Output of a DFT surrogate for real and hypothetical materials:

- Be7MgSe16Si4 (R32, #155), at a temperature of 300 K: ML-r2SCAN+rVV10 percent 4-phonon contribution to τ⁻¹ of heat-carrying phonons 5.9
- La4O4Se3 (Amm2, #38), at a temperature of 300 K: ML-r2SCAN percent 4-phonon contribution to τ⁻¹ of heat-carrying phonons 6.7
- Ca2NiTa2O8 (C2/c), at 300 K: ML-r2SCAN+U percent 4-phonon contribution to τ⁻¹ of heat-carrying phonons 8.6
- Ca3O20Pt3Y8Zn (Cmmm, #65), at a temperature of 300 K: ML-r2SCAN percent 4-phonon contribution to τ⁻¹ of heat-carrying phonons 8.1
- Lu5Sc3O12 (I212121), at 300 K: ML-r2SCAN percent 4-phonon contribution to τ⁻¹ of heat-carrying phonons 2.13
- Cd2ScCr3Se8 (R-3m), at 300 K: ML-r2SCAN percent 4-phonon contribution to τ⁻¹ of heat-carrying phonons 7.2
- Ca3CuO6Ru (P222, #16), at a temperature of 300 K: ML-r2SCAN percent 4-phonon contribution to τ⁻¹ of heat-carrying phonons 7.1
- BaCu2OSe3Sn (P1, #1), at a temperature of 300 K: ML-r2SCAN+rVV10 percent 4-phonon contribution to τ⁻¹ of heat-carrying phonons 15.0
- As2BaO6 (Imma, #74), at a temperature of 300 K: ML-r2SCAN percent 4-phonon contribution to τ⁻¹ of heat-carrying phonons 7.3
- Ga2N4Ra3 (Pnna, #52), at a temperature of 300 K: ML-r2SCAN percent 4-phonon contribution to τ⁻¹ of heat-carrying phonons 9.9
- Hf2TeO7 (P21/c), at 300 K: ML-r2SCAN percent 4-phonon contribution to τ⁻¹ of heat-carrying phonons 4.30
- Eu2MgO7SnTi (P3m1, #156), at a temperature of 300 K: ML-r2SCAN percent 4-phonon contribution to τ⁻¹ of heat-carrying phonons 7.6